Estimated by a model fitted to DFT

Compound & Space group & Case & Method & Result \\
\hline
monoclinic HfO$_{2}$ & P2$_{1}$/c & S substituting for O paired with C substituting for Hf & ML-HSE06 & pairing energy for (C$_{Hf}$-S$_{O}$)$^{-4}$ formed from C$_{Hf}^{-4}$ + S$_{O}^{0}$ (> 0 is attractive) 2.23 eV \\
w-AlN & - & antisite N on the Al sublattice paired with C substituting for N & ML-HSE06 & pairing energy for (C$_{N}$-N$_{Al}$)$^{+5}$ formed from C$_{N}^{+3}$ + N$_{Al}^{+2}$ (> 0 is attractive) 2.16 eV \\
monoclinic ZrO$_{2}$ & P2$_{1}$/c & Ta substituting for Zr paired with Be substituting for Zr & ML-predicted HSE06 & pairing energy for (Be$_{Zr}$-Ta$_{Zr}$)$^{-2}$ formed from Be$_{Zr}^{-2}$ + Ta$_{Zr}^{0}$ (> 0 is attractive) 0.18 eV \\
Si-I & - & Fe in an interstitial position paired with a substitutional Ti impurity & ML-HSE06 & pairing energy for Fermi level at the conduction band minimum (> 0 is attractive) 0.26 eV \\
molybdenite (MoS$_{2}$) & P6$_{3}$/mmc & Zr substituting for Mo paired with Ba substituting for Mo & ML-predicted HSE06 & pairing energy for Fermi level in the middle of the gap (> 0 is attractive) 0.21 eV \\
alpha-Al$_{2}$O$_{3}$ & - & Ge substituting for Al paired with Ba substituting for Al & surrogate HSE06 & pairing energy for neutral defects (> 0 is attractive) 5.22 eV \\
hexagonal GaN & - & S substituting for N paired with P substituting for Ga & ML-predicted HSE06 & pairing energy for (P$_{Ga}$-S$_{N}$)$^{+3}$ formed from P$_{Ga}^{+2}$ + S$_{N}^{+1}$ (> 0 is attractive) -1.3 eV \\
α-quartz SiO$_{2}$ & - & Ca substituting for Si paired with C substituting for Si & estimated HSE06 & pairing energy for neutral defects (> 0 is attractive) 1.72 eV \\